Surrogate-model predictions

We ran surrogate HSE06 on an As atom occupying a C site paired with a Co_i interstitial in cubic diamond (C) and found that its association energy for As_C(+1) + Co_i(0) → As_C–Co_i(+1) is 0.17 eV.
We ran estimated HSE06 on a magnesium atom occupying a silicon site beside a C_Si substitution in β-Si3N4 (remark: shallow levels aren't counted) and found that its -1/-2 thermodynamic level below the CBM is 3.79 eV.
When K in interstitial configuration, q = +1 in cubic BN is calculated with ML-estimated r2SCAN, the rate-limiting migration barrier is 1.73 eV.
When Ca in place of one Hf atom paired with Lu in place of one Hf atom in ferroelectric orthorhombic HfO2 is calculated with ML-estimated HSE06, the stabilization energy of the pair in Ca_Hf(0) + Lu_Hf(+1) + h⁺ → Ca_Hf–Lu_Hf(+2) is 0.87 eV.
We ran surrogate HSE06 on a F_S substitution next to Zn on the Mo site in bulk 2H-MoS2 (remark: shallow levels aren't counted) and found that its thermodynamic charge transition level (-1/-2) from the valence band is 0.76 eV.
When substitutional Mn on the Sc sublattice paired with substitutional S on the O sublattice in bixbyite Sc2O3 is calculated with ML-estimated HSE06, the binding energy (positive if they attract) (Mn_Sc(0) + S_O(0) → Mn_Sc–S_O(0)) is 0.96 eV.
When the first-neighbour pair formed by one Si atom in place of a host W atom and the B_W substitutional defect in bulk 2H-WSe2 is calculated with surrogate HSE06, the binding energy evaluated at mid-gap is 0.04 eV.
We ran surrogate HSE06 on the W_Zr substitutional defect adjacent to Ga occupying one Zr site in monoclinic ZrO2 (remark: shallow levels aren't counted) and found that its position of the 0/-1 level above the VBM is 3.77 eV.